Properties predicted by machine learning for materials that may not exist (not first-principles results).

Crystal  Space group  Case  Functional  Remark  Result
non-crystalline Ni33As13Se54  -  -  ML-r²SCAN with HSE06's shift  a learned potential made the glass; this method failed a lab check  predicted Tauc band gap 1.7 eV
cubic MgPd(100)/trigonal SrSb2O6(10-11) stack  -  -  ML-r²SCAN+rVV10 with HSE06 band edges  this method failed a lab check  Ec − EF at the interface 0.3 eV
tetragonal Ni2B(101)/tetragonal PdS(110) interface  -  -  ML-r²SCAN+rVV10  this method failed a lab check  W_sep 2.4 J/m^2
HLuO2  R-3m  -  ML-HSE  -  optical dielectric constant 3.2
Ra3B2O6  R-3c  -  ML-GW (G0W0 from r²SCAN)  -  predicted band gap Eg 6.0 eV
C7H12N4O3S  P2_1  -  ML-r²SCAN+rVV10  -  effective hole mass 9 mₑ
hexagonal Tb(0001)/orthorhombic BaTiO3(100) stack  -  -  ML-r²SCAN+rVV10 with HSE06 band edges  this method failed a lab check; 4f levels left out  Ec − EF at the interface 0.2 eV
Sr2V6O21Te2  C2/m  interstitial strontium (Sr_i) diffusion, ion charge: 2, path: the easiest  ML-HSE06 on a learned potential's paths  -  diffusion barrier 1.9 eV
KBaYB2O6  R3m  -  ML-r²SCAN  -  bulk elastic modulus 82 GPa
Im-3m Mo(110) on Fm-3m LiF(100)  -  -  ML-r²SCAN+rVV10 with HSE06 band edges  this method failed a lab check  Ec − EF at the interface 5.5 eV
non-crystalline 67.5MgO–32.5B2O3 (mol%)  -  -  ML-r²SCAN+rVV10  a learned potential made the glass  Young's modulus E 89 GPa
PrP5  P21/m  -  ML-r²SCAN  -  total (electronic + ionic) dielectric constant 14